ML-r²SCAN+rVV10 predicts that amorphous Ge₀.₂₉Sb₀.₅₁Se₀.₂ (remark: a learned potential made the glass) has a Young's modulus (Y) of 36 GPa.

ML-r²SCAN+rVV10 gives amorphous Si₀.₂₆As₀.₁₆Sb₀.₂₅Se₀.₃₃ (remark: a learned potential made the glass) a Young's modulus (Y) of 27 GPa.

ML-r²SCAN+rVV10 predicts that amorphous Ta₀.₃₉Hf₀.₂₉Nb₀.₁₈Ge₀.₁₄O₂.₂₈₅ (remark: a learned potential made the glass) has a Young's modulus (Y) of 92 GPa.

ML-r²SCAN+rVV10 predicts that amorphous HfLaOxNy (Hf:La = 94:6, O:N = 50:50) (remark: a learned potential made the glass) has a Young's modulus (Y) of 158 GPa.

ML-r²SCAN+rVV10 predicts that amorphous Sr45Hf41Zr14 oxide (remark: a learned potential made the glass) has a Young's modulus (Y) of 89 GPa.

ML-r²SCAN+rVV10 gives amorphous Hf47Y42Al11 oxide (remark: a learned potential made the glass) a Young's modulus (Y) of 133 GPa.

ML-r²SCAN+rVV10 predicts that amorphous Zr₀.₈₆Si₀.₁₄O₂ (remark: a learned potential made the glass) has a Young's modulus (Y) of 129 GPa.

ML-r²SCAN+rVV10 predicts that amorphous Ta₀.₃₂C₀.₄₉H₀.₁₉ (density 1.384 g/cm³) (remark: a learned potential made the glass) has a Young's modulus (Y) of 98 GPa.

ML-r²SCAN+rVV10 gives amorphous Ta94Ti6 oxide (remark: a learned potential made the glass) a Young's modulus (Y) of 93 GPa.

ML-r²SCAN+rVV10 predicts that amorphous Si₀.₄₈Sr₀.₄K₀.₁₂O₁.₄₂ (remark: a learned potential made the glass) has a Young's modulus (Y) of 57 GPa.

ML-r²SCAN+rVV10 gives amorphous La₀.₆₂B₀.₃₂P₀.₀₆O₁.₅₆ (remark: a learned potential made the glass) a Young's modulus (Y) of 73 GPa.

ML-DFT (r2SCAN) predicts that amorphous Co₀.₅₆Fe₀.₁₄B₀.₃ (remark: a learned potential made the glass; the modulus is about 15% above a fully relaxed glass's) has a Young's modulus (Y) of 204 GPa.

ML-r²SCAN+rVV10 predicts that amorphous Si–B–N–H (7 at.% Si, 43 at.% B, 23 at.% N and 27 at.% H, density 1.729 g/cm³) (remark: a learned potential made the glass) has a Young's modulus (Y) of 89 GPa.

ML-r²SCAN+rVV10 gives amorphous In₀.₅₈Al₀.₂₃Ga₀.₁₉O₁.₅ (remark: a learned potential made the glass) a Young's modulus (Y) of 114 GPa.

ML-r²SCAN+rVV10 predicts that amorphous Ga₀.₅₆Ta₀.₃₉Si₀.₀₅O₁.₉₁₅ (remark: a learned potential made the glass) has a Young's modulus (Y) of 90 GPa.

ML-r²SCAN+rVV10 gives amorphous Hf₀.₄₉P₀.₃₆La₀.₁₅O₂.₁₀₅ (remark: a learned potential made the glass) a Young's modulus (Y) of 86 GPa.